A fitted model's guesses for known or invented materials.

| Formula | Symmetry | Theory | Effective mass of electrons [m_e] |
|---|---|---|---|
| tetragonal PbCuO3 | P4mm | ML-r2SCAN meta-GGA | 0.40 |
| Rb5Nb2Zr4Br9 | Im-3 | ML-r²SCAN+rVV10 | 2.01 |